ML estimates for possibly hypothetical materials (not first-principles results).

With ML-RPBE, we obtain for the Ta2GdSmNd4As8 (241) surface (C2/m) a carbon adsorption energy calculated with the RPBE functional of 3.2 eV. Calculations on the Cu2AcNaP2 (0001) surface (P-3m1) with ML-RPBE yield a hydrogen adsorption energy calculated with the RPBE functional of 0.2 eV. With an ML model of the study of adsorption in HSE06+D4 (starting from r²SCAN's structures), we obtain for the C7H3BaNO4 (010) surface (C2/c) an energy change on fluorine adsorption using the HSE06 hybrid functional with Grimme's D4 dispersion of 0.9 eV. Calculations on the Ga4CdAs4S (11-20) surface (R3m) with an ML model of the study of adsorption in HSE06+D4 (starting from r²SCAN's structures) yield an energy change on sulfur adsorption using the HSE06 hybrid functional with Grimme's D4 dispersion of 0.0 eV. Calculations on the Ir4TiHfSc2 (011) surface (Immm) with ML-DFT (r2SCAN) yield an oxygen adsorption energy calculated with the r²SCAN functional of -2.0 eV. Calculations on the TiCaAs2 (10-14) surface (R-3m) with an ML model of the study of adsorption in HSE06 (starting from r²SCAN's structures) yield an E_ads(H) from HSE06 of 0.3 eV. Calculations on the PdNa3 (111) surface (Fm-3m) with ML-RPBE yield a nitrogen adsorption energy calculated with the RPBE functional of 1.0 eV. With an ML model of the study of adsorption in HSE06+D4 (starting from r²SCAN's structures), we obtain for the (10-1) surface of Zn2Ge3O8 (C2/m) an E_ads of CO (HSE06+D4) of -0.6 eV. With ML-RPBE, we obtain for the TiZr (110) surface (Pm-3m) a hydrogen adsorption energy calculated with the RPBE functional of -0.9 eV. Calculations on a (10-1) slab of TaSe2 (tantalum diselenide) (C2/m) with ML-DFT (r2SCAN) yield a hydrogen adsorption energy calculated with the r²SCAN functional of 0.5 eV. With ML-DFT (r2SCAN), we obtain for the Ta2TiC2 (100) surface (C2/c) an oxygen adsorption energy calculated with the r²SCAN functional of -3.2 eV. Calculations on the RuNi2In4 (20-1) surface (C2/m) with an ML model of the study of adsorption in HSE06+D4 (starting from r²SCAN's structures) yield an E_ads of OH (HSE06+D4) of -0.3 eV.